# Machine-learning estimates for possibly hypothetical materials (not first-principles results)

Ni2CrSb in P63/mmc by ML-r²SCAN -> lowest of the three principal unscreened plasma energies 2.62 eV
titanium ruthenium silicide (Ti3Ru2Si3) in No. 193 by ML-r²SCAN -> lowest of the three principal unscreened plasma energies 2.02 eV
manganese rhodium silicide (Mn3Rh3Si2) in No. 160 by ML-r²SCAN -> lowest of the three principal unscreened plasma energies 2.56 eV
intermetallic Mg3Pd3Al in No. 166 by ML-r²SCAN -> lowest of the three principal unscreened plasma energies 5.12 eV
GaGeSb in No. 70 by ML-r²SCAN -> lowest of the three principal unscreened plasma energies 1.30 eV
strontium gold antimonide (SrAu4Sb6) in No. 22 by ML-r²SCAN -> lowest of the three principal unscreened plasma energies 1.76 eV
iridium cobalt germanide (Ir2CoGe) in No. 194 by ML-r²SCAN -> lowest of the three principal unscreened plasma energies 3.51 eV
Sc2Si2AgPdAu3 in R3m by ML-r²SCAN -> lowest of the three principal unscreened plasma energies 2.66 eV
strontium gallium nitride (Sr3GaN2) in No. 194 by ML-r²SCAN -> lowest of the three principal unscreened plasma energies 0.64 eV
Er4Nb9Fe2Si9 in P63/mcm by ML-r²SCAN -> lowest of the three principal unscreened plasma energies 1.54 eV
PtPb2 in I4/mcm by ML-r²SCAN -> lowest of the three principal unscreened plasma energies 4.86 eV
intermetallic VNiPd2 in No. 139 by ML-r²SCAN -> lowest of the three principal unscreened plasma energies 3.30 eV
hafnium niobium antimonide (HfNb4Sb4) in No. 87 by ML-r²SCAN -> lowest of the three principal unscreened plasma energies 2.34 eV
intermetallic Mg2Ca3Sn in No. 69 by ML-r²SCAN -> lowest of the three principal unscreened plasma energies 2.50 eV
intermetallic In3GaAg9Pt7 in No. 7 by ML-r²SCAN -> lowest of the three principal unscreened plasma energies 4.34 eV
YbAlGe in P63/mmc by ML-r²SCAN -> lowest of the three principal unscreened plasma energies 2.10 eV
intermetallic MnCo5Ga4 in No. 83 by ML-r²SCAN -> lowest of the three principal unscreened plasma energies 2.76 eV
intermetallic SrMgCu4 in No. 225 by ML-r²SCAN -> lowest of the three principal unscreened plasma energies 4.74 eV
intermetallic Y3PdPt2In3 in No. 189 by ML-r²SCAN -> lowest of the three principal unscreened plasma energies 3.24 eV
tantalum zirconium hafnium nitride (TaZrHf2N4) in No. 10 by ML-r²SCAN -> lowest of the three principal unscreened plasma energies 7.39 eV
intermetallic Mg3Cu8In in No. 156 by ML-r²SCAN -> lowest of the three principal unscreened plasma energies 5.47 eV
Pa3Pr2Ru6Sc3Zn2 in No. 8 by ML-r²SCAN+rVV10 -> lowest of the three principal unscreened plasma energies 1.81 eV
yttrium bismuth telluride (Y6BiTe5) in No. 12 by ML-r²SCAN+rVV10 -> lowest of the three principal unscreened plasma energies 4.43 eV
TaRhCu in Imm2 by ML-r²SCAN -> lowest of the three principal unscreened plasma energies 3.34 eV
intermetallic WAlGa in No. 129 by ML-r²SCAN -> lowest of the three principal unscreened plasma energies 2.08 eV
barium iridium gallium telluride (BaIr2GaTe) in No. 107 by ML-r²SCAN -> lowest of the three principal unscreened plasma energies 2.40 eV
BaHf4Ru5 in P4/mmm by ML-r²SCAN -> lowest of the three principal unscreened plasma energies 2.95 eV
intermetallic LaGaNi6W4 in No. 194 by ML-r²SCAN -> lowest of the three principal unscreened plasma energies 2.23 eV
Th2Ti in I4/mcm by ML-r²SCAN -> lowest of the three principal unscreened plasma energies 3.67 eV
intermetallic Ca2Al3In5 in No. 72 by ML-r²SCAN -> lowest of the three principal unscreened plasma energies 2.42 eV
ZrNb14V in Cmmm by ML-r²SCAN -> lowest of the three principal unscreened plasma energies 4.76 eV
intermetallic CaIrInGa in No. 36 by ML-r²SCAN -> lowest of the three principal unscreened plasma energies 2.97 eV